To the reader: each result here is what a machine-learned model estimates the named functional would give, not a calculation or measurement. Some random noise has been added.

Modelling an interface between Hf and Si(110) containing a single Hf interstitial (remark: an idealized interface) with estimated r2SCAN meta-GGA, one finds that the solute segregation energy (energy with the dopant at its preferred interface site less that with it in the semiconductor) is -2.5 eV.
Within the estimated r2SCAN meta-GGA approximation, the bulk-to-interface transfer energy (dopant energy at the best interface site minus that in the semiconductor) for an extra Sc atom between lattice sites located at the Si(001)/Ti2Ga3 boundary (remark: an idealized interface) takes the value about -2.0 eV.
The table lists the estimated r2SCAN meta-GGA segregation energy (minimum dopant energy over interface sites minus its energy within the semiconductor) for one vanadium atom in an interstitial position placed at the Y5Sn3-on-Si(001) interface (remark: an idealized interface) as -2.41 eV.
The solute segregation energy (energy with the dopant at its preferred interface site less that with it in the semiconductor) obtained with estimated r2SCAN meta-GGA for an interstitial Na atom located at the Si(001)/Ti5Sn3 boundary (remark: an idealized interface) is about -1.39 eV.
In the case of a single Mn interstitial at an interface site in the YNi/Ge(110) stack (remark: an idealized interface), the energy of segregation (dopant at the optimal interface site minus dopant in the semiconductor) from estimated r2SCAN meta-GGA is -2.3 eV.
Q: What is the estimated r2SCAN meta-GGA minimum segregation energy (interface minus semiconductor interior, at the most favourable site) for the VSi2 (CrSi2 type)/Si(110) heterointerface hosting the Co_i defect (remark: an idealized interface)? A: -2.5 eV.
In the estimated r2SCAN meta-GGA description of the Be_Ge substitutional defect at the Ni2P (relaxed from COD 1537576)/Ge(001) interface (remark: an idealized interface), the segregation energy per dopant atom is -0.7 eV.
